In2 N5 Sc3 in Pnma by ML-r²SCANh -> ε_s 36.1
Ba2VUO6 in C2/m by ML-r²SCAN+U and HSE06 -> ε_s 22.4
Ge1 In1 Nb3 O9 in C2/c by ML-r²SCAN+U, with HSE06's ε∞ -> ε_s 42.6
Sc2Te3 in Pnma by ML-r²SCAN and r²SCAN+rVV10 -> ε_s 24.5
C17H15NO4S in P-1 by ML-r²SCAN+rVV10 and HSE06 -> ε_s 3.83
CsKGeSe3 in C2/m by ML-r²SCAN and r²SCAN+rVV10 -> ε_s 7.3
Be1 O4 Sb2 in P42/m by ML-r²SCAN+U and PBEsol+U -> ε_s 9.6
Mn3 O8 Te1 in Cmc21 by ML-r²SCAN+U and HSE06 -> ε_s 12.2
O24 Pt1 Sn8 Sr7 in P4mm by ML-r²SCANh -> ε_s 20.7
C8H2Cl5N in Cmmm by ML-r²SCAN and r²SCAN+rVV10 -> ε_s 3.75
Mg1 Mo1 O4 in C2/m by ML-DFT (r2SCAN) -> ε_s 7.3
TiB4O2N4 in P-1 by ML-DFT (r2SCAN) -> ε_s 8.8
KCaCl3 in Pnma by ML-r²SCAN+D4 -> ε_s 6.9
Ca3 K6 O4 Te8 U3 in C2 by ML-r²SCAN and r²SCAN+rVV10 -> ε_s 11.8
Al1 As1 Ca2 O6 in P21/c by ML-DFT (r2SCAN) -> ε_s 15.5
Ag2 Ba1 F2 S2 Sr1 in P4mm by ML-DFT (r2SCAN) -> ε_s 16.3
Na5UO5 in C2/m by ML-r²SCAN and HSE06 -> ε_s 9.0
Al1 Ga1 Mg1 O4 in R3m by ML-hybrid DFT (HSE06) -> ε_s 8.8
Cd1 O6 Sb2 in P321 by ML-DFT (r2SCAN) -> ε_s 11.0
As1 Li1 Mo2 O8 in C2/c by ML-DFT (r2SCAN) -> ε_s 16.5
Ni1 O3 P1 in P1 by ML-r²SCAN+U, with HSE06's ε∞ -> ε_s 6.9
Cu2 H3 I1 O3 in P21/m by ML-r²SCAN+rVV10 and HSE06 -> ε_s 7.1
Cs1 Ge2 P4 Si1 Sn1 Te1 in P1 by ML-DFT (r2SCAN) -> ε_s 11.0
Ag1 In1 Se4 Si1 in I-4 by ML-r²SCAN and r²SCAN+rVV10 -> ε_s 9.6
Cs1 F7 Pb2 Rb2 in C2/m by ML-HSEsol -> ε_s 13.3
O13 Ra1 Zr6 in P-1 by ML-r²SCAN and HSE06 -> ε_s 19.9
Ca8 Gd6 Lu1 O21 Sb1 in P-1 by ML-DFT (r2SCAN) -> ε_s 19.3
Ge10 Hg1 N10 Na2 O7 in P1 by ML-DFT (r2SCAN) -> ε_s 9.7
Mg14MnCdS16 in Pmmm by ML-r²SCAN+U and HSE06 -> ε_s 14.6
Cd1 Ce2 O2 S2 in C2/m by ML-r²SCAN+U and HSE06 -> ε_s 21.4
Al1 As4 Sc1 Si1 Zn1 in I-4 by ML-HSEsol -> ε_s 12.1
PH8C2Se2NO3 in P-1 by ML-DFT (r2SCAN) -> ε_s 5.12